Estimates for ideal, clean interfaces

1. LaOS (110) [Cmce] covered by KLaS2 (0001) [R-3m]: estimated r²SCAN+rVV10 interfacial work of separation 0.8 J m⁻²
2. RbHoS2 (0001) [R-3m] covered by V2GaC (0001) [P63/mmc]: estimated r²SCAN+rVV10 (remark: this method failed a lab check: work of separation) interfacial work of separation 0.4 J m⁻²
3. Be (0001) coating on VSi-ended V3Si (001) (A15 type): estimated r²SCAN+rVV10 (remark: this method has passed no lab check, and failed one on pairs that react) interfacial work of separation 3.46 J m⁻²
4. Ni(111) on SiO2(100) (rutile structure): estimated r²SCAN+rVV10 (remark: this method failed a lab check: a work of adhesion's change between two substrates) interfacial work of separation 0.59 J m⁻²
5. K3OI (100) [Pm-3m] covered by CuSe2 (010) [Pnnm]: estimated r²SCAN+rVV10 (remark: this method failed a lab check: work of separation) interfacial work of separation 0.87 J m⁻²
6. Fm-3m Ca(110) on Pmc21 AlInN2(010) [wurtzite (10-10)]: estimated r²SCAN+rVV10 (remark: this method failed a lab check: work of separation) interfacial work of separation 2.61 J m⁻²
7. YVO4 (110) [I41/amd] covered by Ta (110) [Im-3m]: estimated r²SCAN+rVV10 (remark: this method failed a lab check: work of separation) interfacial work of separation 2.2 J m⁻²
8. KDyS2 (10-14) [R-3m] covered by ThO2 (110) [Fm-3m]: estimated r²SCAN+rVV10 interfacial work of separation 1.15 J m⁻²
9. PtS2 (0001) [P-3m1] covered by Ni (100) [Fm-3m]: estimated r²SCAN+rVV10 (remark: this method failed a lab check: work of separation) interfacial work of separation 2.32 J m⁻²
10. BaSiO3 (001) [P212121] covered by BaNiO3 (10-10) [P63/mmc]: estimated r²SCAN+rVV10 interfacial work of separation 1.12 J m⁻²
11. KH (110) [Fm-3m] covered by TaSi2 (10-10) [P6422]: estimated r²SCAN+rVV10 (remark: this method failed a lab check: work of separation) interfacial work of separation 1.29 J m⁻²
12. P6/mmm ScB2(11-20) on I41/a HfGeO4(103): estimated r²SCAN+rVV10 (remark: this method failed a lab check: work of separation) interfacial work of separation 2.81 J m⁻²
13. IrGe (101) [Pnma] covered by FeSn (10-10) [P6/mmm]: estimated r²SCAN+rVV10 interfacial work of separation 2.4 J m⁻²
14. Tb (0001) [P63/mmc] covered by Ti2GaN (0001) [P63/mmc]: estimated r²SCAN+rVV10 interfacial work of separation 3.05 J m⁻²
15. Ta (110) coating on YSi (111) (CrB type): estimated r²SCAN+rVV10 (remark: this method has passed no lab check, and failed one on pairs that react) interfacial work of separation 3.16 J m⁻²
16. Li(110) on ZrC(001) (rock salt structure): estimated r²SCAN+rVV10 (remark: this method has passed no lab check, and failed one on pairs that react) interfacial work of separation 1.6 J m⁻²
17. BaSiO3 (001) [P212121] covered by ThCl4 (101) [I41/amd]: estimated r²SCAN+rVV10 interfacial work of separation 0.52 J m⁻²
18. GdAlO3 (110) [Pnma] covered by Cd (0001) [P63/mmc]: estimated r²SCAN+rVV10 (remark: this method failed a lab check: work of separation) interfacial work of separation 0.46 J m⁻²
19. La(111) on Ga-ended Ti2GaC(0001) (211 MAX structure): estimated r²SCAN+rVV10 (remark: this method has passed no lab check, and failed one on pairs that react) interfacial work of separation 2.72 J m⁻²
20. Ti6O (10-10) [P-31c] covered by HoRh (110) [Pm-3m]: estimated r²SCAN+rVV10 interfacial work of separation 3.39 J m⁻²
21. YSi2 (10-11) [P6/mmm] covered by FeNi (101) [P4/mmm]: estimated r²SCAN+rVV10 interfacial work of separation 2.98 J m⁻²
22. Na (111) [Im-3m] covered by Ta2N (0001) [P-31m]: estimated r²SCAN+rVV10 interfacial work of separation 1.79 J m⁻²
23. Nd2O2S (0001) [P-3m1] covered by IrSi (011) [Pnma]: estimated r²SCAN+rVV10 (remark: this method failed a lab check: work of separation) interfacial work of separation 1.56 J m⁻²
24. PtSn (10-10) [P63/mmc] covered by ScB2 (11-20) [P6/mmm]: estimated r²SCAN+rVV10 interfacial work of separation 2.79 J m⁻²